Estimates, from a fitted model

For each compound: ML-estimated Debye θ [K]; ML-estimated bulk modulus B [GPa]; ML-estimated Young's modulus [GPa]; ML-estimated linear thermal expansion coefficient [10⁻⁶/K]; ML-estimated energy of formation [eV/atom]
Sr<sub>8</sub>Ca<sub>6.42</sub>Si<sub>39.58</sub>, 435 65 100 12.7 -0.33
In<sub>2</sub>FePd<sub>2</sub>, 226 118 100 16.1 -0.39
LaCuPbO<sub>4</sub>, 334 112 140 13.4 -2.03
Mn<sub>3.73</sub>Sn<sub>0.27</sub>, 398 114 170 18.5 -0.04
Ba0.42Si3.12Sb8.88Ni4 (Im-3), 287 87 110 12.6 -0.27
Ni4 P2 Tb1, 433 168 210 12.3 -0.86
K<sub>2</sub>NaAl<sub>3</sub>Zn<sub>4</sub>Se<sub>10</sub>, 220 32.4 42 17.6 -1.13
hexagonal Nd<sub>16</sub>Mg<sub>3</sub>Se<sub>10</sub> (P-62m), 219 61 73 13.5 -1.51
Tm<sub>2</sub>Te<sub>0.15</sub>O<sub>2.85</sub>, 368 145 170 9.3 -3.87
CuRh<sub>2</sub>Se<sub>3.9</sub>Te<sub>0.1</sub>, 196 97 63 9.7 -0.44
SrCu1.86As1.7Au0.3 (I4/mmm), 233 68 79 18.6 -0.56
Si0.51P2.49Mo5, 445 252 290 8.4 -0.50
HfCoAs, 374 176 240 9.3 -0.85
MgNi<sub>10</sub>P<sub>3</sub>, 396 185 180 13.0 -0.48
La<sub>3</sub>Se<sub>4</sub>Ga<sub>4</sub>, 260 67 90 15.2 -1.41
YbPdCu4, 288 123 120 15.0 -0.31
CaAlGe, 286 52 80 15.8 -0.52
BaCs<sub>2</sub>SnSe<sub>4</sub>, 136 17.9 23 24.5 -1.39
TaCo<sub>3</sub>Sn, 304 195 200 10.8 -0.22
ZnAgAs, 230 75 77 18.5 -0.13
SrSb<sub>12</sub>Pd<sub>4</sub>, 205 77 75 13.7 -0.40
S<sub>5</sub>AsB<sub>2</sub>, 232 13.3 25 19.7 -0.39
Ca<sub>4</sub>Ga<sub>8</sub>Ni<sub>13</sub>, 394 110 150 13.7 -0.44
ordered CeSn<sub>0.875</sub>Ge<sub>0.125</sub>, 209 60 77 14.7 -0.84
Nb<sub>0.9</sub>Hf<sub>0.1</sub>, 243 164 90 8.1 -0.04
Zr<sub>8</sub>Ti<sub>3</sub>Si<sub>14</sub>Pd<sub>12</sub>Ru<sub>2</sub>, 410 178 230 9.9 -0.94
La0.85Ho0.15 (R-3m), 148 29.2 40 7.8 -0.05
Y<sub>2</sub>P, 346 78 120 11.0 -1.26
Mg<sub>0.04</sub>Mn<sub>0.96</sub>F<sub>2</sub>, 399 89 79 11.8 -3.00
Zn<sub>2.98</sub>Y<sub>0.02</sub>Sb<sub>2</sub>, 205 52 49 17.7 -0.12
Sr5AgPb3, 175 33.5 47 19.3 -0.59
Tl<sub>3</sub>Gd<sub>2</sub>S<sub>4</sub>, 175 40.0 53 14.8 -1.39